Pd(111) deposited on Nb2O5(110) (B-type pentoxide type) by ML-r²SCAN+rVV10 with HSE06 band edges -> electron barrier 1.68 eV
CuZn(110) on Li2CO3(001) (zabuyelite structure) by ML-r²SCAN+rVV10 with HSE06 band edges -> electron barrier 4.09 eV
Pt3Sn(111) deposited on KTaO3(110) (cubic perovskite type) by ML-r²SCAN+rVV10 with HSE06 band edges -> electron barrier 0.02 eV
W(110) deposited on LiYF4(101) (scheelite type) by ML-r²SCAN+rVV10 with HSE06 band edges -> electron barrier 3.90 eV